CoGe2Zn in P4/mmm / ML-DFT-r2SCAN / elastic constant C11: 184 GPa
silver hexafluorotantalate in R-3, #148 / ML-DFT-r2SCAN / elastic constant C11: 15 GPa
ScC3Bi4 in R3m, #160 / ML-r2SCAN+rVV10 / elastic constant C11: 139 GPa
Cr4FeSeS6 in Amm2, #38 / ML-DFT-r2SCAN / elastic constant C11: 145 GPa
Nb3V3Te16PtRh in C2/m, #12 / ML-r2SCAN+rVV10 / elastic constant C11: 56 GPa
ordered Mg0.5Hg0.5O in C2/c, #15 / ML-DFT-r2SCAN / elastic constant C11: 161 GPa
LaIr4Hg8 in I4/mmm / ML-DFT-r2SCAN / elastic constant C11: 188 GPa
InSnAl2 in P63/mmc, #194 / ML-DFT-r2SCAN / elastic constant C11: 85 GPa